At the ML-r²SCAN+rVV10 level, the (210) surface of Ni3Te (space group P4/mmm) shows a surface energy γ of 0.79 J m-2.

At the ML-r²SCAN level, the (121) surface plane of calcium zirconium antimonide CaZrSb2 (space group No. 62) shows a surface energy γ of 0.68 J m-2.

At the ML-r²SCAN+rVV10 level, the (100) surface plane of Sc4Ir2Zn3Sn4 intermetallic (space group No. 215) shows a surface energy γ of 1.47 J m-2.

According to ML-r²SCAN+rVV10, the (0001) surface plane of thallium cadmium neptunium oxide Tl3CdNp2O9 (space group No. 164) has a surface energy γ of 0.58 J m-2.

At the ML-r²SCAN+rVV10 level, the (111) surface of VTc2Al (space group Fm-3m) shows a surface energy γ of 3.25 J m-2.

According to ML-r²SCAN+rVV10, the (001) surface of La4AsPSe2 (space group P2/m) has a surface energy γ of 1.31 J m-2.

At the ML-r²SCAN level, Zr8YSb3O2 (01-12) (space group No. 166) shows a surface energy γ of 1.27 J m-2.

According to ML-r²SCAN+rVV10, the (110) surface plane of potassium neodymium bromide KNdBr4 (space group No. 13) has a surface energy γ of 0.21 J m-2.